# Output of a DFT surrogate for known or invented materials

Compound  Space group  Theory  Remark  Result
O6SnSrTiZr  R3m, #160  ML-DFT (r2SCAN)  -  electronic part of the relative permittivity at the r²SCAN level 5.63
In0.3125Ga0.6875As0.125Sb0.875/Al0.125Ga0.875As0.4375Sb0.5625 on MgS0.625Te0.375(110)  -  ML-HSE06 with spin–orbit coupling  this method failed a lab check  valence band offset of In0.3125Ga0.6875As0.125Sb0.875 with respect to Al0.125Ga0.875As0.4375Sb0.5625 0.45 eV
NaSbO3/K0.5Na0.5SbO3 on K0.5Ag0.5Ta0.75Sb0.25O3(001)  -  an ML model of a dielectric-dependent hybrid with spin–orbit coupling  this method failed a lab check  valence band offset of NaSbO3 with respect to K0.5Na0.5SbO3 -0.10 eV
glassy AsSbSeS (atomic ratio As:Sb:Se:S = 24:37:35:4)  -  ML-r2SCAN+rVV10  a learned potential made the glass  formation energy -0.06 eV per atom
IrGa contact to Ge(111)  -  ML-r2SCAN with HSE06 band edges  this method failed a lab check  barrier height ΦBn 0.68 eV
InBi contact to InGaAs2(001)  -  ML-DFT (r2SCAN)  -  specific interface energy γi 0.41 J m⁻²
LaSc0.25Ga0.75O3/SrSnO3 heterojunction (substrate: GdScO3(001))  -  an ML model of a dielectric-dependent hybrid with spin–orbit coupling  this method failed a lab check  conduction band offset of SrSnO3 with respect to LaGa0.75Sc0.25O3 -2.62 eV
Mn2Ni6Rh (011) surface  C2/m, #12  ML-DFT (r2SCAN)  -  surface formation energy 2.29 J m⁻²